We used a machine-learned model to estimate what the named method would give for every value below; these are not calculations or measurements. Some random noise has been added.

If you need the work of separation (relaxed separated slabs minus the joined interface, per unit area, with the impurity on its preferred side) for the interface between TiN (001) and YTaO4 (010) containing a sheet density of 7.5e14 boron atoms per cm² (remark: this method failed a lab check: a work of adhesion's change between two substrates), ML-r2SCAN+rVV10 gives 1.27 J/m².
Modelling Rh (001)/4H-structured SiC (10-10) with 10.8 atoms of sulfur per square nanometre between film and substrate (remark: this method failed its lab check) with ML-r2SCAN+rVV10, one finds that the film-substrate work of separation (including relaxation, with the impurity remaining on the surface where it is more stable) is 1.16 J/m².
The short answer is that the ML-r2SCAN+rVV10 relaxed work of separation (impurity left on the energetically preferred surface) for Cd (0001)/LaOBr (001) with manganese at 4.7 atoms per nm² between film and substrate (remark: this method failed a lab check: a work of adhesion's change between two substrates) is about 0.5 J/m².
ML-r2SCAN+rVV10 separation energy per unit area (after relaxation, impurity kept on the side that minimizes the energy) for the Ca (111)-on-Ti-terminated Ti2AlC (0001) interface carrying 5.2 atoms/nm² of chlorine (remark: this method has passed no lab check, and failed one on pairs that react): 1.10 J/m².
Within ML-r2SCAN meta-GGA, the interfacial work of separation (both surfaces relaxed, impurity retained by the one that binds it more strongly) for a layer of Sn (100) on a substrate of TaSi2 (10-11) with 1.1e15 titanium atoms per square centimetre sandwiched between them (remark: not checked against measurements) comes to 3.1 J/m².
